Machine-learning estimates, not calculations

crystal; symmetry; system; method; result
bixbyite In2O3; -; +4 state of the C interstitial; surrogate r2SCAN; diffusion barrier 1.7 eV
Al2O3; C2/m; vacancy-mediated Fe_Al (V_Al partner) in charge state -4, θ-phase; ML-estimated r2SCAN; migration barrier 2.34 eV
ZrO2; P21/c; interstitial Sn diffusion, monoclinic, charge +2; estimated r2SCAN; energy barrier for diffusion (excluding formation) 2.41 eV
SiC; P63mc; Si-site Zr with an adjacent Si vacancy, q = +4, 4H; surrogate r2SCAN; migration energy 4.22 eV
TiO2; I41/amd; interstitial Cr with charge +6, anatase; ML-HSE06; energy barrier for diffusion (excluding formation) 1.94 eV
TiSi2; -; vacancy-assisted K on Ti sites (with V_Ti), C54; ML-estimated r2SCAN; migration barrier 3.57 eV
ZnS; F-43m; Mo in interstitial configuration with charge +2, zinc-blende; surrogate r2SCAN; migration barrier 1.04 eV
zinc-blende CdTe; -; Be on interstitial sites in the 0 charge state; estimated r2SCAN; kinetic barrier to long-range diffusion 0.62 eV
ZnSe; -; substitutional F on the Se sublattice diffusing with a Se vacancy, q = +1, zinc-blende; surrogate r2SCAN; diffusion barrier 2.23 eV
HfO2; P21/c; migration of interstitial W, monoclinic, charge +3; ML-predicted HSE06; migration enthalpy 2.98 eV
La2O3; P-3m1; +1 state of Re_La–V_La pair, hexagonal; estimated HSE06; energy barrier for diffusion (excluding formation) 2.31 eV
GeO2; -; mobile interstitial In in the +3 charge state, rutile; ML-estimated r2SCAN; activation energy for migration 0.5 eV
BN; F-43m; Ge(i)(0), zinc-blende; ML-r2SCAN; kinetic barrier to long-range diffusion 1.82 eV
ZnTe; -; La_Zn–V_Zn pair, q = -1, zinc-blende; ML-r2SCAN; activation energy for migration 1.62 eV
LiTaO3; R3c; Fe in interstitial configuration [0], rhombohedral; surrogate HSE06; energy barrier for diffusion (excluding formation) 0.81 eV
rock-salt TiN; -; Hf(Ti) diffusing via V(Ti); estimated r2SCAN; migration energy 4.51 eV